Estimates from a network trained on simulations for real and hypothetical materials:

ML-r2SCAN meta-GGA run on triclinic RhZr24O47 (rhodium zirconium oxide) (P1) finished: bulk modulus B = 195 GPa
ML-DFT (PBEsol) run on tetragonal VFePd intermetallic (P4/nmm) finished: bulk modulus B = 217 GPa